Note: every value here is a machine-learned estimate of the named method's result; none was calculated or measured. Some random noise has been added.

When Cu(111)/Sc-terminated ScB2(0001) (aluminium diboride type) with a sheet density of 3.9e14 chromium atoms per cm² between film and substrate (remark: not checked against measurements) is treated with ML-predicted DFT (r2SCAN), the relaxed adhesion energy (work per area to split the interface, minimized over which surface keeps the impurity) is 2.85 J/m².
According to ML-predicted DFT (r2SCAN), the work of adhesion (energy per area to part the interface into relaxed surfaces, leaving the impurity where the energy is lower) for the Rh(001)/CaF2(111) (fluorite type) stack with 3.9 atoms of fluorine per square nanometre between the layers (remark: not checked against measurements) equals 0.4 J/m².
For the separation energy per unit area (after relaxation, impurity kept on the side that minimizes the energy) of Nb(110) deposited over chlorine at an areal density of 9.7 nm^-2 on HfSiO4(101) (zircon type) (remark: this method failed a lab check: a work of adhesion's change between two substrates), ML-predicted r2SCAN+rVV10 yields 0.48 J/m².
The value we adopt for the ML-predicted DFT (r2SCAN) separation energy per unit area (after relaxation, impurity kept on the side that minimizes the energy) of the Rh(001)-on-AlF3(10-10) (rhombohedral trifluoride type) interface carrying 0.18 ML of phosphorus (remark: not checked against measurements) is about 0.01 J/m².
The table lists the ML-predicted r2SCAN+rVV10 relaxed separation energy per unit area for Ag(111)/IrO2(100) (rutile type) with a sheet density of 7.1e14 sulfur atoms per cm² between film and substrate (remark: this method has passed no lab check, and failed one on pairs that react) as about 1.72 J/m².
The ML-predicted r2SCAN+rVV10 data give the work of separation for TiN(110) (rock salt type) covered first with 5.9e14 carbon atoms per square centimetre and then with In(101) (remark: this method has passed no lab check, and failed one on pairs that react) as 1.32 J/m².
Entry for Bi(0001) deposited over 1.4e15 sulfur atoms per square centimetre on WO3(-101) (monoclinic tungsten trioxide type) (remark: this method failed a lab check: a work of adhesion's change between two substrates): ML-predicted r2SCAN+rVV10 work of adhesion (energy per area to part the interface into relaxed surfaces, leaving the impurity where the energy is lower) = 0.37 J/m².
Turning to Mg(0001) on TiC(001) (rock salt type) with 1/3 ML of titanium trapped beneath the film (remark: not checked against measurements), the ML-predicted DFT (r2SCAN) work of separation after relaxation amounts to 2.2 J/m².
With exchange and correlation described by ML-predicted DFT (r2SCAN), the relaxed work of separation (impurity left on the energetically preferred surface) for the Ir(111)/Sr-terminated SrHfO3(010) (orthorhombic perovskite type) junction incorporating 8.0 sulfur atoms per square nanometre (remark: not checked against measurements) is 0.3 J/m².
For the In(101)/Hf-terminated HfB2(0001) (aluminium diboride type) stack with 7.8e14 atoms/cm² of carbon between the layers (remark: not checked against measurements), the relaxed separation energy per unit area at the ML-predicted DFT (r2SCAN) level of theory is 2.1 J/m².
The ML-predicted DFT (r2SCAN) work of separation (relaxed separated slabs minus the joined interface, per unit area, with the impurity on its preferred side) for the interface between Ni(111) and Hf-terminated SrHfO3(101) (orthorhombic perovskite type) containing oxygen at a coverage of 1/3 ML (remark: not checked against measurements) is 0.8 J/m².
For the interface between Li(110) and ZnO(10-10) (wurtzite type) containing manganese at 12.9 atoms per nm² (remark: this method failed a lab check: a work of adhesion's change between two substrates), the work of separation after relaxation expected from ML-predicted r2SCAN+rVV10 is 1.44 J/m².
The table lists the ML-predicted r2SCAN+rVV10 film-substrate work of separation (including relaxation, with the impurity remaining on the surface where it is more stable) for Ag(111) in contact with RuO2(101) (rutile type) across an interface containing boron at a dose of 1.3e15 cm^-2 (remark: this method has passed no lab check, and failed one on pairs that react) as 1.4 J/m².
What does ML-predicted DFT (r2SCAN) give for the interfacial work of separation (both surfaces relaxed, impurity retained by the one that binds it more strongly) of the interface between Cu(001) and CoSi(110) (FeSi type) containing zirconium at 0.56 monolayer coverage (remark: not checked against measurements)? about 2.84 J/m².
